Q: What does ML-r2SCAN meta-GGA give for LaGaSi (Amm2)?
A: The elastic tensor component C13 is 43 GPa.

Q: What does ML-r2SCAN meta-GGA give for K3Li3ErAs3 (Pmma) (remark: 4f levels left out)?
A: The estimated Eg^dir is 1.45 eV.